| Crystal | Symmetry | System | Method | Remark | Result |
|---|---|---|---|---|---|
| MnVO3 | Cmcm | (011) surface, from the bulk band edges | ML-r2SCAN+U | - | ionization energy 5.71 eV |
| sulvanite-type Cu3TaTe4(110) on hexagonal WS2(0001) | - | - | ML-r2SCAN+rVV10 with HSE06 band edges | - | valence band lineup (Cu3TaTe4 measured from WS2) 0.89 eV |
| Fr2AsPS4 | R-3 | - | ML-r2SCAN meta-GGA | without LO-TO splitting | maximum zone-center phonon frequency (no LO-TO splitting) 529 cm-1 |
| CsKCa2Bi2 | P4mm | - | ML-r2SCAN+rVV10 | - | hole effective mass 2.90 m_e |